Estimated by a model fitted to DFT

ML-HSE06 predicts that the H–Mn complex (H(i)–Mn(i)) in zinc-blende Si0.5Ge0.5 (modeled as an ordered alloy) has a complex binding energy (energy cost of separating the pair) for neutral defects of 1.86 eV.
estimated HSE06 predicts that the Sr–O complex (Sr(Zr)–O(i)) in monoclinic ZrO2 [P21/c] has a complex binding energy (energy cost of separating the pair) for Sr(Zr)^{2-} + O(i)^{2-} → (Sr(Zr)–O(i))^{4-} of -0.13 eV.
estimated HSE06 predicts that the Mn–P complex (Mn(Hf)–P(Zr)) in ordered Hf0.5Zr0.5O2 [Pc] (modeled as an ordered alloy) has a complex binding energy (energy cost of separating the pair) for Mn(Hf)^{3-} + P(Zr)^{-} → (Mn(Hf)–P(Zr))^{4-} of 0.12 eV.
surrogate HSE06 predicts that the Ga–Fe complex (Ga(Ge)–Fe(i)) in diamond-cubic Ge has a complex binding energy (energy cost of separating the pair) for Fermi level in the middle of the gap of 0.47 eV.
ML-estimated HSE06 predicts that Ti on Zn's site next to interstitial N in wurtzite ZnO [P63mc] has a complex binding energy (energy cost of separating the pair) for neutral defects of 2.39 eV.
ML-HSE06 gives the Li–Si complex (Li(Zn)–Si(In)) in InGaZnO4 [P2/m] (modeled as an ordered alloy) a complex binding energy (energy cost of separating the pair) for neutral defects of 2.85 eV.
estimated HSE06 gives the Ni–O complex (Ni(Al)–O(i)) in α-Al2O3 a complex binding energy (energy cost of separating the pair) for Fermi level at the conduction band minimum of -0.45 eV.
ML-estimated HSE06 gives the Be–O complex (Be(C)–O(i)) in 4H-SiC a complex binding energy (energy cost of separating the pair) for neutral defects of 2.76 eV.
ML-estimated HSE06 gives the K–Ti complex (K(Si)–Ti(Hf)) in zircon-type HfSiO4 a complex binding energy (energy cost of separating the pair) for K(Si)^{+} + Ti(Hf)^{0} → (K(Si)–Ti(Hf))^{+} of 1.31 eV.
ML-estimated r²SCAN predicts that migration of the W interstitial in GeO2 [P42/mnm] (rutile, q = +1) has a migration barrier of 1.71 eV.
surrogate HSE06 predicts that the Be–Cl complex (Be(i)–Cl(i)) in diamond (C) has a complex binding energy (energy cost of separating the pair) for Be(i)^{+} + Cl(i)^{0} → (Be(i)–Cl(i))^{+} of 1.95 eV.
ML-HSE06 gives the Nb–Si complex (Nb(Zn)–Si(S)) in cubic ZnS a complex binding energy (energy cost of separating the pair) for neutral defects of 2.07 eV.
ML-estimated HSE06 gives the F–Pd complex (F(Si)–Pd(Si)) in diamond cubic Si (remark: shallow levels aren't counted) a (2+/+) defect level above the top of the valence band of 0.27 eV.
ML-HSE06 gives C on Ga's site next to interstitial N in beta-Ga2O3 [C2/m] (remark: shallow levels aren't counted) a (4+/3+) defect level above the top of the valence band of 0.52 eV.
ML-predicted r²SCAN predicts that Va(Ni)-mediated B(Ni) diffusion in Ni [Fm-3m] (fcc) has a migration barrier of 1.13 eV.
surrogate r²SCAN predicts that Va(Si)-mediated W(Si) diffusion in CoSi2 [Fm-3m] (fluorite-type) has a migration barrier of 2.32 eV.